Machine-learning estimates, not calculations

Q: What does estimated r2SCAN+rVV10 give for hexagonal AuSn(0001) on hexagonal BaAg5(0001)?
A: The work per unit area to separate the interface into two free surfaces is 2 J/m².

Task: estimate the estimated r2SCAN+rVV10 result for fcc Rh(111) on orthorhombic LaFeO3(110) (remark: this method failed a lab check: work of separation).
Answer: work per unit area to separate the interface into two free surfaces 1.4 J/m²

Q: What does estimated r2SCAN+rVV10 give for Pm-3m BaSnO3(100) on I4/m Ba2CaWO6(001)?
A: The work per unit area to separate the interface into two free surfaces is 3.1 J/m².

Task: estimate the estimated r2SCAN+rVV10 result for hexagonal TaB2(10-11) on cubic LaPb3(110).
Answer: work per unit area to separate the interface into two free surfaces 1.7 J/m²

Task: estimate the estimated r2SCAN+rVV10 result for P63/mcm Hf5Si3(10-11) on R-3m RbSmO2(0001) (remark: this method failed a lab check: work of separation).
Answer: work per unit area to separate the interface into two free surfaces 0.5 J/m²

Q: What does estimated r2SCAN+rVV10 give for P21/c MoO2(100) on Fm-3m Pt(111)?
A: The work per unit area to separate the interface into two free surfaces is 2.1 J/m².

Q: What does estimated r2SCAN+rVV10 give for Immm V3B4(001) on Pmmn Cu3Sn(001)?
A: The work per unit area to separate the interface into two free surfaces is 3.2 J/m².

Q: What does estimated r2SCAN+rVV10 give for hexagonal TiB2(10-12) on pyrite-type PdAs2(100)?
A: The work per unit area to separate the interface into two free surfaces is 3.1 J/m².

Task: estimate the estimated r2SCAN+rVV10 result for monoclinic TaSb2(10-1) on tetragonal Mo5Ge3(100).
Answer: work per unit area to separate the interface into two free surfaces 2 J/m²

Q: What does estimated r2SCAN+rVV10 give for I4/mcm Zr2Si(211) on Pm-3n V3Sb(110)?
A: The work per unit area to separate the interface into two free surfaces is 4.2 J/m².

Task: estimate the estimated r2SCAN+rVV10 result for β-W(110) on cubic YPt3(111).
Answer: work per unit area to separate the interface into two free surfaces 4.6 J/m²

Task: estimate the estimated r2SCAN+rVV10 result for tetragonal CaMoO4(101) on cubic LiBr(100).
Answer: work per unit area to separate the interface into two free surfaces 0.4 J/m²